1. MgRu2O6 in R3, #146: ML-DFT-r2SCAN elastic anisotropy index Aᵁ 0.7
2. MnPd6Ca in P4/mmm, #123: ML-DFT-r2SCAN elastic anisotropy index Aᵁ 1.4
3. Sc4ZnTe in I4/mmm, #139: ML-DFT-r2SCAN elastic anisotropy index Aᵁ 0.9
4. Ca4Ag7TeP5O20 in P4/nmm: ML-DFT-r2SCAN elastic anisotropy index Aᵁ 0.4
5. CrPd6Cu5 in Cmmm, #65: ML-DFT-r2SCAN elastic anisotropy index Aᵁ 3
6. CaLa2Zn2 in P4/mbm, #127: ML-DFT-r2SCAN elastic anisotropy index Aᵁ 1.2
7. PtMnSi in P4/nmm, #129: ML-DFT-r2SCAN elastic anisotropy index Aᵁ 1.6
8. YZrN4 in P6/mmm: ML-DFT-r2SCAN elastic anisotropy index Aᵁ 2.2
9. ReS2F3 in P21/c, #14: ML-r²SCAN+rVV10 elastic anisotropy index Aᵁ 1.4
10. ZrNi9Bi2 in P4/mmm: ML-DFT-r2SCAN elastic anisotropy index Aᵁ 0.22
11. Y7CrSb8O32 in Cm, #8: ML-DFT-r2SCAN elastic anisotropy index Aᵁ 0.5
12. SbMnO(PO4) in P21/c, #14: ML-r²SCAN+U elastic anisotropy index Aᵁ 0.9
13. Mg8Ga2Al in Immm, #71: ML-DFT-r2SCAN elastic anisotropy index Aᵁ 1.0
14. CsAsS3 in P-1, #2: ML-r²SCAN+rVV10 elastic anisotropy index Aᵁ 2.1
15. TmCoPO5 in I41/amd: ML-r²SCAN+rVV10 elastic anisotropy index Aᵁ 1.3
16. Ca2Ni2Al in Pbcn, #60: ML-DFT-r2SCAN elastic anisotropy index Aᵁ 0.3
17. NiCu3Fe2Nb2O12 in Pn-3, #201: ML-r²SCAN+U elastic anisotropy index Aᵁ 0.06
18. Sr3Lu4Ag6S12 in P1, #1: ML-DFT-r2SCAN elastic anisotropy index Aᵁ 0.3
19. KGaSe2 in C2/c: ML-r²SCAN+rVV10 elastic anisotropy index Aᵁ 1.7
20. MnLiAl2 in I4/mmm: ML-DFT-r2SCAN elastic anisotropy index Aᵁ 1.4
21. SrMgAl3 in I-4m2, #119: ML-DFT-r2SCAN elastic anisotropy index Aᵁ 0.12
22. Cu5Bi3As3Se3Br9 in P-3m1, #164: ML-r²SCAN+rVV10 elastic anisotropy index Aᵁ 1.4
23. Hf3CuIn3Si2 in P-62m, #189: ML-DFT-r2SCAN elastic anisotropy index Aᵁ 0.6
24. Ti4Mn3Bi in P4/mmm: ML-DFT-r2SCAN elastic anisotropy index Aᵁ 0.3
25. Si5Te4 in I4/m: ML-DFT-r2SCAN elastic anisotropy index Aᵁ 3
26. Ca2MgAu4Ni3 in P-4m2, #115: ML-DFT-r2SCAN elastic anisotropy index Aᵁ 0.5
27. Y2Mn4Al3C3 in C2/c, #15: ML-DFT-r2SCAN elastic anisotropy index Aᵁ 0.05
28. La15In3Cu2Hg2Ru6 in F-43m, #216: ML-DFT-r2SCAN elastic anisotropy index Aᵁ 0.19
29. Ti4Al3NiPt4 in P3m1: ML-DFT-r2SCAN elastic anisotropy index Aᵁ 0.3
30. ScLa11 in P6/mmm: ML-DFT-r2SCAN elastic anisotropy index Aᵁ 0.5
31. Mo3WSe2S4O2 in P-6m2, #187: ML-r²SCAN+rVV10 elastic anisotropy index Aᵁ 5
32. Mn3GeO6 in R3: ML-r²SCAN+U elastic anisotropy index Aᵁ 0.3